Machine-learning estimates, not calculations

Crystal & Space group & Case & Functional & Remark & Result \\
\hline
hexagonal gallium(III) nitride & - & beryllium-fluorine pair (Be$_{\mathrm{i}}$–F$_{\mathrm{i}}$) & surrogate DFT-HSE06 & - & association energy for Fermi level in the middle of the gap (positive means attraction) 1.62 eV \\
zinc-blende ZnS & F$\bar{4}$3m, No. 216 & indium-niobium pair (In$_{\mathrm{Zn}}$–Nb$_{\mathrm{Zn}}$) & estimated DFT-HSE06 & - & association energy for In$_{\mathrm{Zn}}^{+1}$ + Nb$_{\mathrm{Zn}}^{-1}$ -> (In$_{\mathrm{Zn}}$-Nb$_{\mathrm{Zn}}$)$^{0}$ (positive means attraction) 0.55 eV \\
diamond cubic Si & Fd-3m & Ge on Si's site next to Pt on Si's site & ML-DFT-HSE06 & - & association energy for Ge$_{\mathrm{Si}}^{0}$ + Pt$_{\mathrm{Si}}^{+1}$ -> (Ge$_{\mathrm{Si}}$-Pt$_{\mathrm{Si}}$)$^{+1}$ (positive means attraction) 0.06 eV \\
zircon (ZrSiO$_{4}$) & - & strontium-zinc pair (Sr$_{\mathrm{Si}}$–Zn$_{\mathrm{Zr}}$) & ML-estimated DFT-HSE06 & - & association energy for Sr$_{\mathrm{Si}}^{+2}$ + Zn$_{\mathrm{Zr}}^{0}$ -> (Sr$_{\mathrm{Si}}$-Zn$_{\mathrm{Zr}}$)$^{+2}$ (positive means attraction) 1.7 eV \\
m-zirconium oxide & - & aluminum-vacancy pair (Al$_{\mathrm{Zr}}$–V$_{\mathrm{Zr}}$) & ML-predicted DFT-HSE06 & shallow levels aren't counted & E$_{c}$ − ε(-3/-1) 3.15 eV \\
HfSiO$_{4}$ (hafnium orthosilicate) & I4$_{1}$/amd, No. 141 & silicon-tantalum pair (Si$_{\mathrm{Hf}}$–Ta$_{\mathrm{Si}}$) & surrogate DFT-HSE06 & - & association energy for Si$_{\mathrm{Hf}}^{-1}$ + Ta$_{\mathrm{Si}}^{+1}$ -> (Si$_{\mathrm{Hf}}$-Ta$_{\mathrm{Si}}$)$^{0}$ (positive means attraction) 1.38 eV \\
wurtzite AlN & P63mc & vacancy of N next to interstitial Li & ML-estimated DFT-HSE06 & - & association energy for Fermi level in the middle of the gap (positive means attraction) -0.17 eV \\
TiO2 & P42/mnm & F migration by the vacancy mechanism, rutile, on O's site, paired with a vacancy of O, charge +3 & estimated DFT-r2SCAN & - & migration barrier 0.96 eV \\
beta-carborundum & - & palladium-iron pair (Pd$_{\mathrm{C}}$–Fe$_{\mathrm{i}}$) & ML-estimated DFT-HSE06 & shallow levels aren't counted & E$_{c}$ − ε(0/+1) 1.03 eV \\
cubic diamond (carbon) & - & sulfur-cobalt pair (S$_{\mathrm{C}}$–Co$_{\mathrm{i}}$) & estimated DFT-HSE06 & - & association energy for S$_{\mathrm{C}}^{+2}$ + Co$_{\mathrm{i}}^{+1}$ -> (S$_{\mathrm{C}}$-Co$_{\mathrm{i}}$)$^{+3}$ (positive means attraction) -2.7 eV \\
monoclinic hafnium dioxide & - & cadmium-iron pair (Cd$_{\mathrm{Hf}}$–Fe$_{\mathrm{Hf}}$) & ML-estimated DFT-HSE06 & - & association energy for neutral defects (positive means attraction) 0.61 eV \\
WSe2 & P63/mmc & Sb migration by the interstitial mechanism, bulk 2H, charge +1 & ML-DFT-r2SCAN & - & migration barrier 1.11 eV \\
A-type lanthanum(III) oxide & - & beryllium-cadmium pair (Be$_{\mathrm{La}}$–Cd$_{\mathrm{La}}$) & ML-DFT-HSE06 & - & association energy for Be$_{\mathrm{La}}^{+1}$ + Cd$_{\mathrm{La}}^{+1}$ -> (Be$_{\mathrm{La}}$-Cd$_{\mathrm{La}}$)$^{+2}$ (positive means attraction) 0.91 eV \\
beta-trisilicon tetranitride & P6$_{3}$/m, No. 176 & magnesium-tellurium pair (Mg$_{\mathrm{Si}}$–Te$_{\mathrm{N}}$) & surrogate DFT-HSE06 & - & association energy for neutral defects (positive means attraction) 6.68 eV \\
CuAu-I ordered In$_{0.5}$Ga$_{0.5}$As & P$\bar{4}$m2, No. 115 & aluminum-barium pair (Al$_{\mathrm{Ga}}$–Ba$_{\mathrm{In}}$), ordered arrangement of the alloy atoms & ML-estimated DFT-HSE06 & - & association energy for Fermi level at the conduction band minimum (positive means attraction) 0.01 eV \\
sphalerite zinc(II) selenide & - & fluorine-germanium pair (F$_{\mathrm{Se}}$–Ge$_{\mathrm{Zn}}$) & ML-estimated DFT-HSE06 & - & association energy for neutral defects (positive means attraction) 1.17 eV \\